the (131) Hf2Pd3 surface (Cmcm, no. 63) was studied in ML-DFT-r2SCAN, where its vacuum work function equals 4.09 eV.
A F atom occupying an O lattice site in Ba2SiO4 (Pnma, no. 62) (in the growth that favours it most) was studied in ML-r2SCAN with HSE06 band edges (remark: further charges may be stable), where its formation energy with the Fermi level at midgap equals 0.29 eV.